Estimates, from a fitted model

For each compound: ML-estimated atomic volume [Å³]; ML-estimated enthalpy of formation [eV/atom]; ML-estimated bulk modulus [gigapascals]; ML-estimated Debye temperature [K]; ML-estimated thermal conductivity [W m⁻¹ K⁻¹]
SrAlSnH is 23 -0.49 40.2 302 3.9
AgTi2P2.92Cl0.08O12 is 12.8 -2.59 106 517 2.5
KNbGe3O9 is 15.1 -2.20 60 394 2.0
KBa2ReO6 is 15.9 -2.49 79 265 1.5
RbB5H2O9 is 11.0 -2.37 26.8 396 2.3
Zn3Au9MnSn5 is 18.9 -0.19 96 144 22
PrB5ClO11 is 13.3 -2.57 67 469 3.4
CdCu2Si is 14.5 -0.01 107 289 56
Co3CuSeY is 15.2 -0.46 120 322 9
WTa2NCl12 is 26 -1.23 12.4 150 1.0
YbNiO is 13.2 -2.00 143 326 4.2
SiSe is 24 -0.43 27.1 244 7.0
Cd2BF7 [Pnma, #62] is 13.1 -2.69 48.2 268 1.6
Tl2P6S11 is 24 -0.32 17.4 180 1.2
Ir2N2ClF9 is 16.0 -1.15 15.1 166 1.4
CoTeC3Na10N2 is 19.9 -0.28 32.1 296 1.6